Estimates, from a fitted model

# ML-estimated band gap [eV]; ML-estimated Debye θ [kelvins]; ML-estimated total thermal conductivity [W m⁻¹ K⁻¹]; ML-estimated optical dielectric constant; ML-estimated enthalpy of formation from the elements [eV/at.]
AgCl0.7Br0.3 (space group Fm-3m) = 2.86, 153, 0.67, 4.27, -0.60
Cr$_{0.95}$Mo$_{0.05}$N = 0.46, 740, 12.3, 16.1, -0.71
Y$_{0.8}$Ho$_{0.2}$OF = 6.85, 450, 3.52, 3.16, -4.25
Mg0.5Ca0.5O = 6.99, 734, 14.2, 3.25, -3.18
Ge$_{0.3}$Pb$_{0.9}$Se$_{0.7}$S$_{0.1}$ = 0.59, 154, 0.51, 15.8, -0.35
SbS$_{2}$ = 1.65, 218, 2.02, 11.3, -0.25
Fe(NOS)$_{2}$ = 2.39, 285, 3.45, 3.93, -0.40
CaSbIO$_{2}$ = 3.28, 216, 1.49, 4.44, -2.02
Li$_{2}$SnIn$_{2}$Se$_{6}$ = 2.06, 198, 1.75, 6.0, -0.80
Na$_{0.05}$Li$_{2.95}$Bi = 0.65, 259, 1.89, 11.0, -0.59
YbAl$_{3}$Pb$_{2}$O$_{8}$ = 3.95, 341, 2.50, 3.57, -2.80
Zn$_{3}$Co$_{2}$O$_{6}$ (space group Cc) = 1.81, 433, 4.85, 5.2, -1.55
V$_{2}$Zn$_{2.76}$Ca$_{0.24}$TePb$_{3}$O$_{14}$ (space group P321) = 2.77, 290, 1.05, 4.21, -1.81
Ti$_{0.95}$V$_{0.05}$Br$_{3.23}$ (space group P6$_{3}$/mcm) = 1.60, 135, 0.95, 4.16, -1.41
SrIr$_{4}$S$_{8}$ = 1.14, 320, 4.26, 12.4, -0.73
Bi$_{1.8}$In$_{0.2}$Te$_{3}$ = 0.24, 155, 0.91, 31.5, -0.20
Al0.9B0.1As = 2.01, 389, 13.9, 8.6, -0.50
Cu2H6C6IIn9 = 1.46, 243, 2.68, 7.2, 0.21
ScAgS$_{2}$ = 2.07, 264, 1.37, 7.5, -1.43
Cu$_{0.53}$Ni$_{0.108}$Fe$_{0.432}$Cr$_{2.05}$Se$_{4}$ = 0.57, 267, 1.80, 12.8, -0.64
Ba0.05Sr0.95SnO3 = 4.22, 511, 3.77, 3.84, -2.60
Bi$_{2}$Se$_{1.06}$S$_{1.94}$ = 0.54, 190, 1.03, 17.5, -0.32
SnBiTe$_{3}$ = 0.17, 156, 0.62, 27.4, -0.23
Ce$_{4}$Si$_{2}$Se$_{3}$O$_{7}$ (space group I4$_{1}$/amd) = 2.59, 340, 2.68, 4.47, -3.18
Ba3Sb2 = 0.81, 158, 0.95, 10.0, -1.19
V2CoBiO8 (space group I41/amd) = 1.46, 361, 1.89, 5.6, -1.94
ScFeTi$_{0.95}$Ge$_{0.05}$O$_{5}$ = 2.25, 591, 4.64, 4.86, -2.93
Na$_{2}$Cd$_{3}$Se$_{3.99}$S$_{0.01}$O$_{12}$ = 4.76, 282, 1.34, 3.23, -1.30
Cu$_{4}$NiS$_{2}$O$_{9}$ = 3.27, 335, 1.47, 3.55, -1.17
CsBi$_{2}$IN$_{2}$ = 1.50, 131, 0.79, 7.1, -0.29
HfAs$_{2}$Al$_{4}$N$_{2}$Cl$_{2}$O$_{6}$ = 4.40, 398, 2.91, 3.27, -2.26
Na6Tl3Ge2Sb3Se16 = 1.71, 154, 0.432, 6.7, -0.59